Machine-learning estimates, not calculations

| formula | space group | system | method | remark | result |
|---|---|---|---|---|---|
| bulk 2H-WSe2 | - | Sr atom occupying a W site beside substitutional La on the W sublattice | ML-estimated HSE06 | shallow levels aren't counted | (-2/-3) level measured from the valence band maximum 1.33 eV |
| monoclinic HfO2 | P21/c | Ag on the Hf site paired with a C atom occupying an O site | surrogate HSE06 | shallow levels aren't counted | ε(+4/+3) referenced to the valence band edge 1.25 eV |
| bixbyite Y2O3 | - | nearest-neighbour configuration of Cl on the O sublattice and Zn occupying one Y site | ML-HSE06 | shallow levels aren't counted | transition level above valence band (+1/0) 0.83 eV |
| θ-Al2O3 | - | Li_Al-Mg_Al pair | ML-predicted HSE06 | shallow levels aren't counted | position of the -2/-3 level above the VBM 2.42 eV |
| zircon-type ZrSiO4 | - | complex of Sc on the Si sublattice and substitutional Ga on the Si site at nearest-neighbour separation | estimated HSE06 | shallow levels aren't counted | location of ε(+2/+1) above the valence band edge 0.02 eV |
| diamond | - | nearest-neighbour pair of the Ni interstitial and S substituting for C | ML-estimated HSE06 | shallow levels aren't counted | position of the +1/0 level above the VBM 2.85 eV |
| zinc-blende CdTe | F-43m | As at a Te site paired with a Fe_i interstitial | surrogate HSE06 | shallow levels aren't counted | energy of the 0/-1 transition above the valence band top 1.33 eV |
| wurtzite AlN | - | substitutional Fe on the Al sublattice paired with a missing N atom | ML-estimated HSE06 | shallow levels aren't counted | ε(+2/+1) − E_V 1.16 eV |
| zinc-blende InP | F-43m | Sr on the In sublattice as a nearest neighbour of one Ni atom in an interstitial position | ML-HSE06 | shallow levels aren't counted | thermodynamic charge transition level (0/-1) from the valence band 0.75 eV |
| 4H-SiC | P63mc | extra F atom between lattice sites directly beside O at a site normally held by Si | ML-estimated HSE06 | shallow levels aren't counted | thermodynamic charge transition level (+1/0) from the valence band 1.76 eV |
| zinc-blende AlAs | F-43m | Cl at a site normally held by As paired with one P atom in place of a host Al atom at nearest-neighbour distance | ML-predicted HSE06 | shallow levels aren't counted | ε(+1/0) referenced to the valence band edge 1.47 eV |
| germanium | - | In_Ge-Cr_i complex | estimated HSE06 | shallow levels aren't counted | transition level above valence band (+1/0) 0.41 eV |
| hafnon, HfSiO4 | - | Be_Si-N_O complex | ML-estimated HSE06 | shallow levels aren't counted | position of the +4/+3 level above the VBM 1 eV |
| rhombohedral LaAlO3 | - | nearest-neighbour configuration of the La vacancy and a vacancy on the La sublattice | estimated HSE06 | shallow levels aren't counted | position of the 0/-1 level above the VBM 0.64 eV |
| wurtzite GaN | - | Ge on Ga's site next to interstitial Li | ML-HSE06 | shallow levels aren't counted | ε(+2/0) above the valence band maximum 3.19 eV |
| zinc-blende GaAs | - | one Na atom in an interstitial position next to a single N atom replacing As | ML-estimated HSE06 | shallow levels aren't counted | +1/-1 thermodynamic level (from VBM) 1.22 eV |
| alpha-quartz SiO2 | - | nearest-neighbour pair of the Ga_Si substitutional defect and Sc substituting for Si | estimated HSE06 | shallow levels aren't counted | location of ε(0/-1) above the valence band edge 1.52 eV |
| anatase (TiO2) | - | Be_Ti-F_i complex | ML-predicted HSE06 | shallow levels aren't counted | (0/-1) level measured from the valence band maximum 1.23 eV |
| wurtzite ZnO | P63mc | nearest-neighbor pair of iron at a zinc site and substitutional fluorine on the oxygen sublattice | ML-estimated HSE06 | shallow levels aren't counted | thermodynamic charge transition level (+2/+1) from the valence band 1.02 eV |
| β-Si3N4 | P63/m | first-neighbour pair formed by Nb occupying one Si site and a single Be atom replacing Si | surrogate HSE06 | shallow levels aren't counted | (+1/0) level measured from the valence band maximum 0.17 eV |
| 2H-WS2 | P63/mmc | complex of a single Be interstitial and N at an interstitial site at nearest-neighbour separation | ML-HSE06 | shallow levels aren't counted | ε(+1/-1) referenced to the valence band edge 1.45 eV |
| baddeleyite (ZrO2) | - | Ag_Zr-C_i pair | ML-estimated HSE06 | shallow levels aren't counted | transition level above valence band (-3/-4) 4.36 eV |
| hexagonal La2O3 | P-3m1 | Al occupying one La site next to C substituting for La | estimated HSE06 | shallow levels aren't counted | location of ε(-5/-6) above the valence band edge 5.15 eV |
| tetragonal SrTiO3 | I4/mcm | first-neighbour pair formed by Li at a site normally held by Ti and Al at a site normally held by Sr | ML-estimated HSE06 | shallow levels aren't counted | ε(0/-2) − E_V 1.09 eV |
| bulk hexagonal BN | - | O at a N site paired with Sn in place of one B atom | ML-estimated HSE06 | shallow levels aren't counted | transition level above valence band (+1/0) 1.61 eV |
| alpha-CaF2 | - | nearest-neighbour configuration of one Ti atom in place of a host Ca atom and one Ge atom in place of a host Ca atom | ML-estimated HSE06 | shallow levels aren't counted | position of the +4/+3 level above the VBM 3.54 eV |
| zinc-blende ZnS | - | Sr_Zn-Te_S complex | ML-HSE06 | shallow levels aren't counted | transition level above valence band (+2/+1) 0.28 eV |
| B1 MgO | - | Nb at a site normally held by Mg and the V_Mg defect on neighbouring sites | surrogate HSE06 | shallow levels aren't counted | E(0/-1) − E_VBM 4.55 eV |
| rutile GeO2 | - | As on Ge's site next to P on O's site | surrogate HSE06 | shallow levels aren't counted | +2/+1 thermodynamic level (from VBM) 1.02 eV |
| HfZrO4 | Pc | C_O-Te_O pair, an ordered alloy | ML-HSE06 | shallow levels aren't counted | 0/-2 thermodynamic level (from VBM) 3.69 eV |
| rutile SnO2 | P42/mnm | Hf replacing a Sn atom beside Cl at an O site | surrogate HSE06 | shallow levels aren't counted | +3/+1 ionization level above the VBM 0.15 eV |
| bulk 2H-MoS2 | - | Lu at a site normally held by Mo adjacent to a single N interstitial | ML-predicted HSE06 | shallow levels aren't counted | ε(0/-1) referenced to the valence band edge 1.12 eV |